## AlTa3P6O24 (R3)
ML-r²SCAN results
remark: without LO-TO splitting
highest phonon wavenumber at q = 0 (without LO–TO splitting): 1303 cm^-1

## GaMnYTe5 (Pbam)
ML-r2SCAN+U results
remark: without LO-TO splitting
highest phonon wavenumber at q = 0 (without LO–TO splitting): 225 cm^-1

## AgFe7Li10P9O36 (P-1)
ML-r2SCAN+U results
remark: without LO-TO splitting
highest phonon wavenumber at q = 0 (without LO–TO splitting): 1168 cm^-1

## Cu2AuGaS4 (I-42m)
ML-r²SCAN results
remark: without LO-TO splitting
highest phonon wavenumber at q = 0 (without LO–TO splitting): 352 cm^-1

## Ca3BaSe4 (Cmmm)
ML-r2SCAN+rVV10 results
remark: without LO-TO splitting
highest phonon wavenumber at q = 0 (without LO–TO splitting): 227 cm^-1

## NiSO4 (P-3)
ML-r2SCAN+U results
remark: without LO-TO splitting
highest phonon wavenumber at q = 0 (without LO–TO splitting): 1219 cm^-1

## Rb2Hf2InFeO8 (P42/n)
ML-r²SCAN results
remark: without LO-TO splitting
highest phonon wavenumber at q = 0 (without LO–TO splitting): 775 cm^-1

## TaP2O7 (P21/c)
ML-r²SCAN results
remark: without LO-TO splitting
highest phonon wavenumber at q = 0 (without LO–TO splitting): 1260 cm^-1

## colquiriite-type AlSrLiF6
ML-r²SCAN results
remark: without LO-TO splitting
highest phonon wavenumber at q = 0 (without LO–TO splitting): 655 cm^-1

## RbDy2CuS4 (Cmcm)
ML-r²SCAN results
remark: without LO-TO splitting
highest phonon wavenumber at q = 0 (without LO–TO splitting): 333 cm^-1

## C18H20O (P-1)
ML-r²SCAN results
remark: without LO-TO splitting
highest phonon wavenumber at q = 0 (without LO–TO splitting): 3156 cm^-1

## Ti3O5 (C2/c)
ML-PBEsol+U results
remark: without LO-TO splitting
highest phonon wavenumber at q = 0 (without LO–TO splitting): 722 cm^-1

## Ta2ScYCa2O10 (C2/c)
ML-r²SCAN results
remark: without LO-TO splitting
highest phonon wavenumber at q = 0 (without LO–TO splitting): 835 cm^-1

## HfMnMg14O16 (P41)
ML-r2SCAN+U results
remark: without LO-TO splitting
highest phonon wavenumber at q = 0 (without LO–TO splitting): 643 cm^-1

## Cu2Ti2SnO8 (P4/nbm)
ML-r²SCAN results
remark: without LO-TO splitting
highest phonon wavenumber at q = 0 (without LO–TO splitting): 775 cm^-1

## MnSb4Se7 (C2/m)
ML-r2SCAN+rVV10 results
remark: without LO-TO splitting
highest phonon wavenumber at q = 0 (without LO–TO splitting): 223 cm^-1

## TiMnCa2O6 (P21/c)
ML-r2SCAN+U results
remark: without LO-TO splitting
highest phonon wavenumber at q = 0 (without LO–TO splitting): 803 cm^-1

## Li3Y3B4O12 (P63mc)
ML-r²SCAN results
remark: without LO-TO splitting
highest phonon wavenumber at q = 0 (without LO–TO splitting): 1387 cm^-1

## GeSe (Pmn21)
ML-r2SCAN+rVV10 results
remark: without LO-TO splitting
highest phonon wavenumber at q = 0 (without LO–TO splitting): 217 cm^-1

## BaLaRuTe3 (Pnma)
ML-r2SCAN+rVV10 results
remark: without LO-TO splitting
highest phonon wavenumber at q = 0 (without LO–TO splitting): 190 cm^-1

## Si4GeH34C25 (C2/m)
ML-r²SCAN results
remark: without LO-TO splitting
highest phonon wavenumber at q = 0 (without LO–TO splitting): 3153 cm^-1

## Hf3AlN4 (Pm-3m)
ML-r²SCAN results
remark: without LO-TO splitting
highest phonon wavenumber at q = 0 (without LO–TO splitting): 523 cm^-1

## PdTb2BaO5 (P4/mbm)
ML-r²SCAN results
remark: without LO-TO splitting
highest phonon wavenumber at q = 0 (without LO–TO splitting): 711 cm^-1

## Ta10Fe20Si18Sb2C (P4mm)
ML-r²SCAN results
remark: without LO-TO splitting
highest phonon wavenumber at q = 0 (without LO–TO splitting): 561 cm^-1